Predictions of a model fitted to DFT

Ag3NbS4 (P-43m, #215), S vacancy (V_S); ML-DD-RSH-CAM (remark: further charges may be stable); (0/-1) acceptor level above the valence band: 2.98 eV
Li2PbCeSe4 (P2/m, #10), Ce vacancy (V_Ce); ML-r²SCAN with HSE06 band edges (remark: further charges may be stable); (0/-1) acceptor level above the valence band: 0.25 eV